# A fitted model's guesses for materials that may not exist (not first-principles results)

According to ML-r²SCAN, orthorhombic HgAs₄ (P2₁2₁2₁, #19) has a B_0 of 33.1 GPa.
At the ML-r²SCAN level, rhombohedral TlLaO₂ (R-3m, #166) shows a B_0 of 74 GPa.
According to ML-r²SCAN, monoclinic NaLiGe₂O₅·2H₂O (C2/c, #15) has a B_0 of 47.9 GPa.
At the ML-r²SCAN level, orthorhombic NaCuAl₂S₄ (Pmn2₁, #31) shows a B_0 of 63 GPa.
According to ML-r2SCAN+rVV10, tetragonal Au₇LiS (P4/nmm, #129) has a B_0 of 114 GPa.
According to ML-r²SCAN, monoclinic Ag₂Fe₂AlO₅(OH) (P2₁/m, #11) has a B_0 of 138 GPa.
At the ML-r2SCAN+rVV10 level, orthorhombic C₄H₇AgN₂O₃ (C222₁, #20) shows a B_0 of 28.7 GPa.
According to ML-r2SCAN+rVV10, orthorhombic BeGa₂Se₄ (Pnma, #62) has a B_0 of 56 GPa.